At the ML-HSE06 hybrid DFT level, the (20-1) surface of La2O(GeN2)2 in C2/c (from the bulk band edges) shows a VBM depth below vacuum of 4.95 eV.
According to ML-r2SCAN+U, CrMoF₇ in C222₁, orthorhombic has a hole effective mass mh* of 12.0 m_e.
At the ML-r2SCAN+rVV10 level, BaSn₂O₃ in C2/m, monoclinic shows an electron band mass of 0.57 m_e.
According to ML-r2SCAN meta-GGA, Ni and Si on each other's sites in Fe5Si2Ni in I4/mcm (charge: 0) has an energy required to interchange two atoms on nearby lattice sites of 0.61 eV.
At the ML-r2SCAN meta-GGA level, Sr₂InTaO₆ in Fm-3m, cubic shows a predicted band gap of 4.78 eV.
According to ML-r2SCAN+U, CuFe₂(PO₄)₂(OH)₂ in P-1, triclinic has a shear modulus of 51 GPa.
According to ML-r2SCAN meta-GGA, a (10-1)-oriented surface of In₈Al₁₆SbN₂₃ in Pm, monoclinic has a specific surface energy of 1.56 J/m2.
At the ML-r2SCAN+rVV10 with HSE06 band edges level, I4/m Ti5Se4(110) on R-3m RbErO2(10-14) (remark: this method failed a lab check; 4f levels left out) shows an n-type Schottky barrier of 1.55 eV.
At the ML-HSE06 hybrid DFT level, Ba₁₀Ru₄Si₆O in Immm, orthorhombic shows a predicted band gap of 0.00 eV.
According to ML-HSE06 + SOC, an InSb/Cd₀.₅Mg₀.₅S heterostructure on a (001) GaAs₀.₇₅P₀.₂₅ substrate (remark: this method failed a lab check) has a VBM of the first layer relative to the second layer of 2.54 eV.
At the ML-r2SCAN+rVV10 level, amorphous 81.9SiO₂–11.7SrO–3.7Al₂O₃–2.7B₂O₃ (mol%) (remark: a learned potential made the glass) shows a ΔEf of -3.02 eV per atom.
At the ML-r2SCANh level, La₂W₂O₉ in P2₁/c, monoclinic shows a static k value of 27.2.
At the ML-r2SCAN with HSE06's shift level, amorphous Si30Zn25Ca25Al20 oxide (remark: a learned potential made the glass; this method failed a lab check) shows a predicted Tauc gap of 4.63 eV.
According to ML-r2SCAN+rVV10, the (101) surface of Ag2InGaTe4 in I-4 has a specific surface energy of 0.42 J/m2.
At the ML-r2SCAN meta-GGA level, Tl2HgSiO4 in Pmn21 shows a clamped-ion dielectric permittivity ε(∞) of 5.01.
According to ML-r2SCAN+rVV10 with HSE06 band edges, Zn(0001) on WO3(010) (monoclinic tungsten trioxide structure) has an n-type Schottky barrier of 0.12 eV.